Surrogate-model predictions

Q: What does ML-estimated r2SCAN give for W hopping between interstitial positions in diamond-cubic Si (charge state +1)?
A: The migration barrier is 1.79 eV.

Task: estimate the estimated HSE06 result for the complex formed by Mo incorporated on the Hf sublattice and a F interstitial in o-HfO2 in Pca21, orthorhombic (remark: shallow levels aren't counted).
Answer: E(5-/7-) - E_VBM 5.99 eV

Q: What does ML-estimated HSE06 give for the complex formed by Ba incorporated on the Al sublattice and Zn incorporated on the Al sublattice in alpha-Al2O3?
A: The binding energy for Ba_{Al}¹⁺ + Zn_{Al}⁰ -> (Ba_{Al}–Zn_{Al})¹⁺ (> 0 is attractive) is 0.87 eV.

Q: What does ML-estimated HSE06 give for the complex formed by Li incorporated on the C sublattice and a Cu interstitial in 4H-SiC (remark: shallow levels aren't counted)?
A: The E(1-/2-) - E_VBM is 1.98 eV.